Neural-network predictions for real and hypothetical materials (not simulated directly):

[ML-r2SCAN+rVV10] Dy₂GaGe₂ (P4/mbm): E_form = -0.83 eV per atom
[ML-DFT-HSE06] Nb₁₅O₆₄Pb₂₄Ti (R3m): predicted E_gap = 0.91 eV
[ML-HSE06 + SOC] GaAsP (P fraction 0.625)/AlGaAs (Al fraction 0.25) heterojunction on GaAs(001) (remark: this method failed a lab check): valence band offset (GaAs₀.₃₇₅P₀.₆₂₅ relative to Al₀.₂₅Ga₀.₇₅As) = -0.02 eV
[ML-r2SCAN+rVV10] amorphous Si75B20P5 oxide (remark: a learned potential made the glass): energy of formation = -2.85 eV per atom
[ML-DFT-r2SCAN] Sc solute in Cu at 650 K: ΔG_seg (bulk → GB) = -0.81 eV
[ML-DFT-r2SCAN] Nd2Ni3Te2 (Immm): bulk elastic modulus = 80 GPa
[ML-DFT-r2SCAN] LaMoZr (Pnma), neutral Va_{La} defect, under lanthanum-rich conditions: defect formation energy = 2.35 eV
[ML-DFT-r2SCAN] Ge₃La₁₀Te₃ (P6̄2m): shear modulus G = 28.7 GPa
[ML-DFT-r2SCAN] Zr2Mn2H3 (Pbam): shear modulus G = 63 GPa
[ML-r2SCAN+U] Mn3GaO8 (P63mc): E_form = -1.77 eV per atom
[an ML model of a learned potential] melt-quenched amorphous Si₀.₆₁Nb₀.₃₉O₂.₁₉₅: mass density ρ_m = 3.05 g/cc
[ML-DFT-r2SCAN] AlCa₈Ga₂ (Immm): predicted E_gap = 0.00 eV
[ML-DFT-r2SCAN] AlCo₃Mn₂ (Cmmm), one aluminum and one manganese atom with their lattice sites swapped, charge: 0: ΔE for site exchange of a nearby atom pair = 0.05 eV
[ML-DD-RSH-CAM] Ag2MgHfO4 (C2/m), interstitial O (remark: further charges may be stable): (0/+1) defect level above the top of the valence band = 1.11 eV
[ML-DFT-r2SCAN] Sr4TaTlGa2Hg3 (P21/m): predicted E_gap = 0.00 eV
[ML-DFT-HSE06] O₈P₂ZnZr (C2/m): shear modulus G = 45.2 GPa